| crystal | space group | case | functional | remark | result |
|---|---|---|---|---|---|
| monoclinic CdMg2S3 | Cc | interstitial Cd diffusion, ion charge: 2, path: the easiest | ML-r²SCAN+rVV10 on a learned potential's paths | - | diffusion barrier 0.59 eV |
| Ta11Mn3Cr3Si20 | C2/c | - | ML-r2SCAN | - | shear modulus 133 GPa |
| junction between SrSnO3 and BiAlxSc1−xO3 (x = 0.25), pseudomorphic on KTa0.25Nb0.75O3(001) | - | - | an ML model of a dielectric-dependent hybrid + SOC | this method failed a lab check | band offset VBM(SrSnO3) − VBM(BiAl0.25Sc0.75O3) -1.58 eV |
| KTaO3 (110) covered by Sr (111) | - | - | ML-r²SCAN+rVV10 with HSE06 band edges | - | ΦBn -0.56 eV |